Approximate values from a learned model for known or invented materials (not calculations)

ZrSi6As (P6_3mc) by ML-r²SCAN, of the electrons alone, at long wavelengths → double refraction 0.228